Surrogate-model predictions

Within ML-estimated r2SCAN+rVV10, an Im3̄m Na(110)/P4/mmm SrNb₄O₆(001) stack is found to have a work of separation of 1 J/m².
Sc-ended ScB₂(0001) (aluminium diboride type) covered by Au(001) was studied in ML-estimated r2SCAN+rVV10 (remark: this method has passed no lab check, and failed one on pairs that react), where its work of separation equals 3.9 J/m².
Within ML-estimated r2SCAN+rVV10, a Fm3̄m Mg₂Si(110)/F4̄3m TaRuSb(100) stack is found to have a work of separation of 1.8 J/m².
a Pm3̄m TiRe(111)/I4/mmm RbAgO(110) stack was studied in ML-estimated r2SCAN+rVV10 (remark: this method failed a lab check: work of separation), where its work of separation equals 1.9 J/m².
a Fm3̄m NaCl(100)/I4/mmm SnF₄(001) stack was studied in ML-estimated r2SCAN+rVV10, where its work of separation equals 0.3 J/m².
Within ML-estimated r2SCAN+rVV10, P63/mmc AuSn(0001) on Fm-3m Ni(110) is found to have a work of separation of 3.2 J/m².
a Pm3̄m KTaO₃(100)/P6₃/mmc MgMoN₂(101̄2) stack was studied in ML-estimated r2SCAN+rVV10, where its work of separation equals 0.8 J/m².
Within ML-estimated r2SCAN+rVV10, a P6₃/mmc Ru(101̄1)/Pmc2₁ AlGaN₂(100) [wurtzite (11-20)] stack (remark: this method failed a lab check: work of separation) is found to have a work of separation of 2.9 J/m².
a P6₃/mmc AuSn(0001)/Fm3̄m CoSi₂(110) stack was studied in ML-estimated r2SCAN+rVV10, where its work of separation equals 2.3 J/m².
a Fm3̄m Ca(100)/P4/nmm LaSF(001) stack was studied in ML-estimated r2SCAN+rVV10 (remark: this method failed a lab check: work of separation), where its work of separation equals 1.1 J/m².
a Pnma MoGe₂(001)/Fd3̄m LaMg₂(110) stack was studied in ML-estimated r2SCAN+rVV10, where its work of separation equals 2.8 J/m².
Within ML-estimated r2SCAN+rVV10, Pm-3m SrHg(100) on Fm-3m Ni(111) is found to have a work of separation of 2.5 J/m².